We used a machine-learned model to estimate what the named method would give for every value below; these are not calculations or measurements. Some random noise has been added.

Within the surrogate HSE approximation, the interstitial detachment energy (cost of moving the added interstitial far from the cluster, all species neutral) for a single Pd interstitial bound to the B4V complex in Ge (germanium) takes the value about 2.8 eV.
Our surrogate r²SCAN estimate of the relaxed adhesion energy (work per area to split the interface, minimized over which surface keeps the impurity) for the Ti(0001)-on-rock salt-structured ScN(001) interface carrying O at a dose of 9.9e14 cm^-2 (remark: not checked against measurements) is 2.2 J/m^2.
With surrogate r²SCAN, the impurity-modified work of separation for Os(0001) on caesium chloride-structured RuSi(110) with 9.6e14 atoms/cm² of S trapped beneath the film (remark: not checked against measurements) is 0.5 J/m^2.
The short answer is that the surrogate r2SCAN+rVV10 interfacial work of separation (both surfaces relaxed, impurity retained by the one that binds it more strongly) for an overlayer of Mo(110) on ZrO2(001) (tetragonal zirconia type) with an amount of O equivalent to 3/4 ML at the buried interface (remark: this method failed a lab check: a work of adhesion's change between two substrates) is 0.8 J/m^2.
The surrogate HSE interstitial-to-cluster binding energy for a single Zn interstitial trapped by a single Zn2V defect in diamond cubic silicon (Fd-3m) (remark: all defects neutral) is about 3.6 eV.
At the surrogate r²SCAN level, the segregation energy (dopant energy at the best interface site minus that inside the semiconductor) for the Al interstitial located at the Ge(001)/YGe boundary (remark: an idealized interface) is -2.2 eV.
Surrogate HSE | a substitutional germanium dopant paired with a substitutional ruthenium dopant in diamond cubic Si | binding energy (positive if they attract) (between neutral defects) | about 0.0 eV
Property: pair binding energy (neutral defects, positive = bound); system: interstitial Hf next to interstitial Ta in theta-Al2O3 (C2/m); surrogate HSE value: 1.6 eV.
Within surrogate r²SCAN, the relaxed interfacial work of separation for the Na(110)/CrB-structured TaB(111) interface with S impurities at 4.1e14 cm⁻² (remark: not checked against measurements) comes to about 1.1 J/m^2.
Entry for Cd(0001) on lithium niobate-structured LiNbO3(11-20) with 3/4 ML of S where the two meet (remark: not checked against measurements): surrogate r²SCAN work of separation (relaxed, with the impurity staying on whichever surface gives the lower energy) = 0.14 J/m^2.
Property: binding energy (positive if they attract) (between neutral defects); system: the Bi<sub>O</sub>-Se<sub>O</sub> associate in alpha-quartz silicon(IV) oxide (P3<sub>2</sub>21, No. 154); surrogate HSE value: about 0.02 eV.
